These calculated values have been blurred a little, so none is exact

Compound  Space group  System  Functional  Remark  Result
MgO  -  diffusing N interstitials with charge +1, rock-salt, unpaired electrons: 2  approximate r2SCAN  -  kinetic barrier to long-range diffusion (in all three dimensions) 2.68 eV
In2O3  Ia-3  mobile interstitial Ni in charge state +2, bixbyite, unpaired electrons: 2  approximate HSE06  -  migration barrier (in all three dimensions) 1.51 eV
GaP  F-43m  Sn migration by the vacancy mechanism, zinc-blende, on Ga's site, paired with a vacancy of Ga, charge -2  approximate r2SCAN  -  migration energy (in all three dimensions) 2.04 eV
α-Al2O3  -  Sb_int carrying total charge +5  approximate r2SCAN  In r2SCAN a form with the displaced host atom further from the guest, or the host further rearranged, lies up to 0.7 eV below the lowest compact form  hopping barrier for long-range diffusion (in all three dimensions) 4.55 eV
zinc-blende BAs  -  Mo interstitial carrying total charge +1, unpaired electrons: 1  approximate r2SCAN  If the spin changes on the way, to 3 unpaired electrons, the barrier in r2SCAN could be as low as 3.10 eV; If the spin changes on the way, to 3 unpaired electrons, the barrier in HSE06 could be as low as 3.05 eV  migration barrier (in all three dimensions) 3.26 eV
Mo  Im-3m  Au migration by the vacancy mechanism, bcc, on Mo's site, paired with a vacancy of Mo  approximate r2SCAN  -  hopping barrier for long-range diffusion (in all three dimensions) 1.6 eV
Cu2O  -  diffusing N interstitials carrying total charge -1, cuprite  approximate r2SCAN  At the lowest form the closed shell isn't the lowest electronic state; In HSE06 the form with 2 unpaired electrons is 0.26 eV lower, and its own barrier is 1.32 eV  migration barrier (in all three dimensions) 1.36 eV
BN  F-43m  interstitially diffusing Sn with charge +2, zinc-blende  approximate r2SCAN  -  kinetic barrier to long-range diffusion (in all three dimensions) 6.86 eV
Ge  Fd-3m  vacancy-assisted N on Ge sites (with V_Ge) carrying total charge -2, diamond-cubic, unpaired electrons: 1  approximate r2SCAN  The search reached its limit of time before it had tried every likely hop, so a lower path is likelier than usual; r2SCAN's barrier changed by +0.30 eV from the smaller supercell to the larger, so it may not be converged in the cell's size; At the lowest form or the saddle a carrier is only weakly bound, and spreads over much of the supercell  activation energy for migration (in all three dimensions) 2.85 eV
BeO  P63mc  antimony migration by the interstitial mechanism, wurtzite, charge -1  approximate r2SCAN  -  hopping barrier for long-range diffusion (within the (0 0 1) plane) 1.04 eV
Si3N4  -  P in interstitial configuration, q = -1, β-phase  approximate r2SCAN  -  migration barrier (along [0 0 1]) 0.61 eV
fluorite CaF2  -  -1 state of mobile interstitial P  approximate HSE06  -  diffusion barrier (within the (1 1 1) plane) 0.28 eV
GeO2  P42/mnm, tetragonal  diffusion of interstitial vanadium, rutile, +2 charge state, unpaired electrons: 3  approximate DFT-HSE06  -  migration energy along [0 0 1] 1.26 eV
Y2O3  Ia-3  In_Y–V_Y complex with charge -3, bixbyite  approximate r2SCAN  -  diffusion barrier (in all three dimensions) 2.3 eV
HfO2  -  Pd(i) [0], monoclinic  approximate r2SCAN  -  long-range migration barrier (within the (1 0 0) plane) 2.47 eV
zircon, ZrSiO4  -  Pd_int, q = 0  approximate r2SCAN  -  migration barrier (along [0 0 1]) 0.43 eV
WS2  P63/mmc  interstitial Ge atoms with charge 0, bulk 2H  approximate r2SCAN  r2SCAN's barrier changed by -0.12 eV from the smaller supercell to the larger, so it may not be converged in the cell's size  migration enthalpy (within the (0 0 1) plane) 0.92 eV
CdTe  -  interstitially diffusing Co [+1], zinc-blende, unpaired electrons: 2  approximate r2SCAN  The search reached its limit of time before it had tried every likely hop, so a lower path is likelier than usual  migration barrier (in all three dimensions) 0.11 eV
litharge-type SnO  -  Zn_i [+2]  approximate r2SCAN  -  diffusion barrier (within the (0 0 1) plane) 0.49 eV
LiTaO3  -  Br interstitial carrying total charge +1, rhombohedral  approximate HSE06  -  migration enthalpy (along [1 2 -1]) 1.43 eV
AlAs  F-43m  interstitial phosphorus diffusion, zinc-blende, charge +1  approximate HSE06  -  activation energy for migration (in all three dimensions) 0.92 eV
α-quartz SiO2  -  interstitial Ar atoms, q = 0  approximate HSE06  -  migration barrier (along [0 0 1]) 0.41 eV
HfSiO4  I41/amd  C migration by the vacancy mechanism, zircon-type, on O's site, paired with a vacancy of O, charge 0  approximate HSE06  In r2SCAN a form with the empty site further from the guest, or the host further rearranged, lies up to 0.8 eV below the lowest compact form  hopping barrier for long-range diffusion (along [1 0 0]) 1.75 eV